Estimated by a model fitted to DFT

P6_3mc CdS (11-20) on Fd-3m ZnAl2S4 (110) by ML-r2SCAN+rVV10 → interface separation energy 0.57 J m-2
P-4m2 CdZnTe2 (100) [zincblende (110)] on R3m MoS2 (0001) by ML-r2SCAN+rVV10 → interface separation energy 0.22 J m-2